These calculated values have been blurred a little, so none is exact.

Evaluating the Em along [0 0 1] for Cu_i migration in rutile titanium dioxide (2+ charge state, unpaired electrons: 1) with approximate HSE06 gives about 0.29 eV.
If approximate r2SCAN is used for bismuth deposited on alumina (remark: a learned potential made the glass), the resulting W_sep (unrelaxed) is 0.6 J/m2.
For the conduction-band offset (film minus the substrate) for Fd-3m MgAl2O4(100) on P42/nmc ZrO2(001), the approximate r²SCAN+rVV10 with HSE06 band edges value is 0.8 eV.
When substitutional In on the Al or Ga site at the Al0.5Ga0.5As/GaAs(001) heterointerface (1.56×10¹⁴ per cm²) is treated with approximate HSE06, the band offset shift (Al0.5Ga0.5As − GaAs) is about 0.00 eV.
Question: For HfS2 on In2Se3-oct (remark: this method failed a lab check: barrier for holes), what is the valence-band offset (bottom layer minus the top layer) in approximate r²SCAN+rVV10 with HSE06 band edges? Answer: about -0.48 eV.
The approximate HSE06 data give the interstitial energy in the germanium interior with respect to the main interface site for Cu in an interfacial interstitial site of the GaAs/Ge(110) heterostructure (1.46×10¹⁴ per cm²) (remark: another sort of site lies lower) as about 0.0 eV.
For the GaAsP (P fraction 0.125)–AlPSb (Sb fraction 0.25) heterointerface, (001) orientation, at the in-plane lattice constant of GaAs, approximate HSE06+SOC gives the valence-band offset (first layer minus the second layer) as about 0.22 eV.
When a vacancy on the O sublattice complexed with Ca incorporated on the Hf sublattice (V_O–Ca_Hf) in monoclinic hafnium oxide (P2_1/c) (remark: the host may rearrange around Ca_Hf–v_O(+2); a lower state of Ca_Hf–v_O(+2) may be missing) is treated with approximate HSE06, the (+2/0) charge transition level above the VBM is about 0.5 eV.
